Estimated by a model fitted to DFT

Sn (100) on zinc blende-structured BN (110); ML-r2SCAN+rVV10 (remark: this method failed its lab check); ideal work of separation: 0.54 J/m2
Pm-3m FeCo(110) on P-3m1 BaMg2Bi2(10-11); ML-r2SCAN+rVV10 (remark: this method failed a lab check: work of separation); ideal work of separation: 1.55 J/m2